At the ML-r2SCAN with hybrid band edges level, the amorphous Nb₀.₆Hf₀.₄O₂.₃/4H-SiC interface (remark: a learned potential made the glass; this method failed a lab check) shows a conduction-band edge of Nb₀.₆Hf₀.₄O₂.₃ above that of 4H-SiC of 0.0 eV.
According to ML-r2SCAN with hybrid band edges, the amorphous Sc₀.₈Ta₀.₂O₁.₇/InGaAs₂ interface (remark: a learned potential made the glass; this method failed a lab check) has a conduction-band edge of Sc₀.₈Ta₀.₂O₁.₇ above that of InGaAs₂ of 2.7 eV.
According to ML-r2SCAN with hybrid band edges, amorphous Ge0.7Sr0.3O1.24N0.31 on Ga2AsP (remark: a learned potential made the glass; this method failed a lab check) has a conduction-band edge of Ge₀.₇Sr₀.₃O₁.₂₄N₀.₃₁ above that of Ga₂AsP of 0.6 eV.
At the ML-r2SCAN with hybrid band edges level, the amorphous Al₀.₅In₀.₅O₀.₃₃N₀.₇₈/4H-SiC interface (remark: a learned potential made the glass; this method failed a lab check) shows a conduction-band edge of Al₀.₅In₀.₅O₀.₃₃N₀.₇₈ above that of 4H-SiC of -1.5 eV.
At the ML-r2SCAN with hybrid band edges level, the amorphous Sc₀.₉Zr₀.₁O₁.₅₅/GaN interface (remark: a learned potential made the glass; this method failed a lab check) shows a conduction-band edge of Sc₀.₉Zr₀.₁O₁.₅₅ above that of GaN of 1.7 eV.
According to ML-r2SCAN with hybrid band edges, the amorphous B₀.₅Lu₀.₅O₀.₉₁N₀.₃₉/GaN interface (remark: a learned potential made the glass; this method failed a lab check) has a conduction-band edge of B₀.₅Lu₀.₅O₀.₉₁N₀.₃₉ above that of GaN of 2.3 eV.
According to ML-r2SCAN with hybrid band edges, amorphous Pr0.7Y0.3O1.5 on monolayer WSe2 (remark: a learned potential made the glass; this method failed a lab check; 4f levels left out) has a conduction-band edge of Pr₀.₇Y₀.₃O₁.₅ above that of WSe₂ of 2.9 eV.
According to ML-r2SCAN with hybrid band edges, the amorphous Si₂Sm₂O₇/1L WSe₂ interface (remark: a learned potential made the glass; this method failed a lab check; 4f levels left out) has a conduction-band edge of Si₂Sm₂O₇ above that of WSe₂ of 2.2 eV.
At the ML-r2SCAN with hybrid band edges level, the amorphous Hf₀.₉Zn₀.₁O₁.₆₃N₀.₁₈/1L WSe₂ interface (remark: a learned potential made the glass; this method failed a lab check) shows a conduction-band edge of Hf₀.₉Zn₀.₁O₁.₆₃N₀.₁₈ above that of WSe₂ of 1.5 eV.
According to ML-r2SCAN with hybrid band edges, the amorphous Mg₀.₆Pa₀.₄O₁.₁₆N₀.₂₉/GaN interface (remark: a learned potential made the glass; this method failed a lab check) has a conduction-band edge of Mg₀.₆Pa₀.₄O₁.₁₆N₀.₂₉ above that of GaN of 1.1 eV.
According to ML-r2SCAN with hybrid band edges, the amorphous AlGaO₃/4H-SiC interface (remark: a learned potential made the glass; this method failed a lab check) has a conduction-band edge of AlGaO₃ above that of 4H-SiC of -0.2 eV.
At the ML-r2SCAN with hybrid band edges level, the amorphous Ge₂B₂O₅/GaN interface (remark: a learned potential made the glass; this method failed a lab check) shows a conduction-band edge of Ge₂B₂O₅ above that of GaN of 2.7 eV.
At the ML-r2SCAN with hybrid band edges level, the amorphous BeO₀.₈₆N₀.₁/SiGe interface (remark: a learned potential made the glass; this method failed a lab check) shows a conduction-band edge of Be₁O₀.₈₆N₀.₁ above that of SiGe of 3.4 eV.
According to ML-r2SCAN with hybrid band edges, amorphous Si0.6Zr0.4O2 on monolayer MoS2 (remark: a learned potential made the glass; this method failed a lab check) has a conduction-band edge of Si₀.₆Zr₀.₄O₂ above that of MoS₂ of 2.4 eV.
At the ML-r2SCAN with hybrid band edges level, the amorphous ZnHfO₃/GaN interface (remark: a learned potential made the glass; this method failed a lab check) shows a conduction-band edge of ZnHfO₃ above that of GaN of 1.0 eV.
At the ML-r2SCAN with hybrid band edges level, the amorphous Tm₀.₈Mg₀.₂O₁.₄/1L MoSe₂ interface (remark: a learned potential made the glass; this method failed a lab check; 4f levels left out) shows a conduction-band edge of Tm₀.₈Mg₀.₂O₁.₄ above that of MoSe₂ of 2.9 eV.
At the ML-r2SCAN with hybrid band edges, after melting in r2SCAN level, the amorphous Si₀.₉Al₀.₁O₁.₉₅/Si interface (remark: this method failed a lab check) shows a conduction-band edge of Si₀.₉Al₀.₁O₁.₉₅ above that of Si of 3.0 eV.
According to ML-r2SCAN with hybrid band edges, amorphous AlPO3 on monolayer MoTe2 (remark: a learned potential made the glass; this method failed a lab check) has a conduction-band edge of AlPO₃ above that of MoTe₂ of 2.2 eV.
According to ML-r2SCAN with hybrid band edges, amorphous Mg0.7Ta0.3O1.45 on monolayer WSe2 (remark: a learned potential made the glass; this method failed a lab check) has a conduction-band edge of Mg₀.₇Ta₀.₃O₁.₄₅ above that of WSe₂ of 2.0 eV.
According to ML-r2SCAN with hybrid band edges, the amorphous Ge₂Sm₂O₇/1L MoTe₂ interface (remark: a learned potential made the glass; this method failed a lab check; 4f levels left out) has a conduction-band edge of Ge₂Sm₂O₇ above that of MoTe₂ of 1.4 eV.
According to ML-r2SCAN with hybrid band edges, the amorphous Zr₀.₆La₀.₄O₁.₈/1L WSe₂ interface (remark: a learned potential made the glass; this method failed a lab check) has a conduction-band edge of Zr₀.₆La₀.₄O₁.₈ above that of WSe₂ of 2.3 eV.
At the ML-r2SCAN with hybrid band edges level, amorphous GeO2 on InGaSb2 (remark: a learned potential made the glass; this method failed a lab check) shows a conduction-band edge of GeO₂ above that of InGaSb₂ of 1.7 eV.
According to ML-r2SCAN with hybrid band edges, the amorphous Si₀.₆Hf₀.₄O₂/4H-SiC interface (remark: a learned potential made the glass; this method failed a lab check) has a conduction-band edge of Si₀.₆Hf₀.₄O₂ above that of 4H-SiC of 2.0 eV.
According to ML-r2SCAN with hybrid band edges, the amorphous Ga₀.₇Hf₀.₃O₁.₆₅/1L MoS₂ interface (remark: a learned potential made the glass; this method failed a lab check) has a conduction-band edge of Ga₀.₇Hf₀.₃O₁.₆₅ above that of MoS₂ of 0.9 eV.